ML-r2SCAN meta-GGA gives tetragonal Tm₃Ga₂Te₅Pt₅ (space group I4/mmm) an orientation-averaged linear expansion coefficient α(300 K) of 11.9 ppm/°C.